Surrogate-model predictions

crystal	functional	work of interfacial separation [J m-2]
P-62m Pt2Ge(10-10) on Cmcm HfGe2(010)	surrogate r2SCAN+rVV10	3.28
Cmcm ZrSi (001)/Fm3̄m Ir₂P (111) interface	surrogate r2SCAN+rVV10	3.93